Surrogate-model predictions

{"formula": "Pm-3n W(111) on R-3m Ti8C5(0001)", "xc": "surrogate r²SCAN+rVV10", "work of interfacial separation [J m-2]": 5.3}
{"formula": "film of cubic BaNbO₃(111) on monoclinic ScAl₃N₄(010) [wurtzite (11-20)]", "xc": "surrogate r²SCAN+rVV10", "remark": "this method failed a lab check: work of separation", "work of interfacial separation [J m-2]": 2.34}
{"formula": "film of tetragonal Cu₂ZnGeSe₄(001) on t-HfO₂(001)", "xc": "surrogate r²SCAN+rVV10", "work of interfacial separation [J m-2]": 0.44}
{"formula": "I41/amd Sn(110) on Pm-3m YMg(111)", "xc": "surrogate r²SCAN+rVV10", "work of interfacial separation [J m-2]": 2.56}
{"formula": "film of orthorhombic Nb₃B₄(001) on 413 MAX phase AlTi₄N₃(0001)", "xc": "surrogate r²SCAN+rVV10", "work of interfacial separation [J m-2]": 4.44}
{"formula": "film of orthorhombic TlAgTe(100) on cubic C(100)", "xc": "surrogate r²SCAN+rVV10", "work of interfacial separation [J m-2]": 0.66}
{"formula": "P63/mmc BaAgSb(10-10) on Pnma YCuS2(100)", "xc": "surrogate r²SCAN+rVV10", "work of interfacial separation [J m-2]": 0.54}
{"formula": "film of matlockite-type BaHBr(001) on cubic ScAuSn(100)", "xc": "surrogate r²SCAN+rVV10", "work of interfacial separation [J m-2]": 0.8}
{"formula": "film of hexagonal Nb₄AlC₃(0001) on hexagonal YCuO₂(11-20)", "xc": "surrogate r²SCAN+rVV10", "remark": "this method failed a lab check: work of separation", "work of interfacial separation [J m-2]": 1.82}
{"formula": "P42/mnm RuO2(100) on Ia-3 Dy2O3(110)", "xc": "surrogate r²SCAN+rVV10", "remark": "this method failed a lab check: work of separation", "work of interfacial separation [J m-2]": 1.54}
{"formula": "Fm-3m Co(111) on R-3c Ni3C(01-12)", "xc": "surrogate r²SCAN+rVV10", "work of interfacial separation [J m-2]": 3.79}
{"formula": "film of tetragonal SrGa₄(103) on hexagonal BeO(10-10)", "xc": "surrogate r²SCAN+rVV10", "remark": "this method failed a lab check: work of separation", "work of interfacial separation [J m-2]": 0.65}
{"formula": "Pm-3m LaPd3(100) on P63/mmc Na3As(0001)", "xc": "surrogate r²SCAN+rVV10", "remark": "this method failed a lab check: work of separation", "work of interfacial separation [J m-2]": 1.43}
{"formula": "film of trigonal Ti₃O(10-10) on ε-ZnO₂H₂(001)", "xc": "surrogate r²SCAN+rVV10", "remark": "this method failed a lab check: work of separation", "work of interfacial separation [J m-2]": 2.5}
{"formula": "film of t-HfO₂(100) on cubic pyrochlore Ca₂Ta₂O₇(110)", "xc": "surrogate r²SCAN+rVV10", "work of interfacial separation [J m-2]": 1.88}
{"formula": "film of orthorhombic CaSnO₃(010) on tetragonal CdZnTe₂(001) [zincblende (100)]", "xc": "surrogate r²SCAN+rVV10", "work of interfacial separation [J m-2]": 0.86}
{"formula": "Pm-3m TmAu(100) on F-43m CdTe(110)", "xc": "surrogate r²SCAN+rVV10", "remark": "this method failed a lab check: work of separation", "work of interfacial separation [J m-2]": 1.64}
{"formula": "Rh(111) bonded to Li-terminated LiAlO₂(101) (γ-LiAlO2 type)", "xc": "surrogate r²SCAN+rVV10", "remark": "this method failed a lab check: a work of adhesion's change between two substrates", "work of separation (WoS) [J m-2]": 0.8}
{"formula": "film of cubic InP(110) on rhombohedral KTbS₂(0001)", "xc": "surrogate r²SCAN+rVV10", "work of interfacial separation [J m-2]": 0.23}
{"formula": "film of tetragonal SrAu₂O₄(100) on trigonal CaMg₂N₂(0001)", "xc": "surrogate r²SCAN+rVV10", "work of interfacial separation [J m-2]": 2.07}
{"formula": "film of hexagonal LaGa₂(10-11) on 1T-PtTe₂(0001)", "xc": "surrogate r²SCAN+rVV10", "work of interfacial separation [J m-2]": 1.05}
{"formula": "film of CsCl-type TiRe(100) on rhombohedral Sr₂NBr(10-11)", "xc": "surrogate r²SCAN+rVV10", "remark": "this method failed a lab check: work of separation", "work of interfacial separation [J m-2]": 0.94}
{"formula": "Be(0001) bonded to Hf-terminated SrHfO₃(101) (orthorhombic perovskite type)", "xc": "surrogate r²SCAN+rVV10", "remark": "this method failed a lab check: a work of adhesion's change between two substrates", "work of separation (WoS) [J m-2]": 1.29}
{"formula": "film of trigonal BaZnO₂(0001) on SiC(111)A (F-43m)", "xc": "surrogate r²SCAN+rVV10", "work of interfacial separation [J m-2]": 3.2}
{"formula": "film of β-DyH₂(111) on orthorhombic Rb₂PtS₂(011)", "xc": "surrogate r²SCAN+rVV10", "remark": "this method failed a lab check: work of separation", "work of interfacial separation [J m-2]": 0.51}
{"formula": "film of TiSi₂(010) (Fddd) on L-Mg₂NF(100)", "xc": "surrogate r²SCAN+rVV10", "remark": "this method failed a lab check: work of separation", "work of interfacial separation [J m-2]": 1.21}
{"formula": "film of rhombohedral Bi(0001) on hexagonal ZrB₂(11-20)", "xc": "surrogate r²SCAN+rVV10", "work of interfacial separation [J m-2]": 1.38}
{"formula": "film of orthorhombic CuTe(001) on hexagonal GaN(0001)B", "xc": "surrogate r²SCAN+rVV10", "remark": "this method failed a lab check: work of separation", "work of interfacial separation [J m-2]": 0.6}
{"formula": "film of cubic CoSi₂(110) on hexagonal NbN(10-10)", "xc": "surrogate r²SCAN+rVV10", "work of interfacial separation [J m-2]": 2.56}
{"formula": "Pbam Y4C5(010) on R-3m Sb(01-15)", "xc": "surrogate r²SCAN+rVV10", "work of interfacial separation [J m-2]": 1.36}
{"formula": "film of cubic ScSb(100) on hexagonal Co(0001)", "xc": "surrogate r²SCAN+rVV10", "work of interfacial separation [J m-2]": 2.43}
{"formula": "film of tetragonal Mo₅Si₃(100) on cubic HfN(100)", "xc": "surrogate r²SCAN+rVV10", "work of interfacial separation [J m-2]": 3.12}